Machine-learning estimates, not calculations

{"formula": "4H-SiC", "sg": "P63mc", "case": "Cu at an interstitial site paired with an extra C atom between lattice sites at nearest-neighbour distance", "xc": "estimated HSE06", "remark": "shallow levels aren't counted", "+1/0 level relative to the VBM [eV]": 1.67}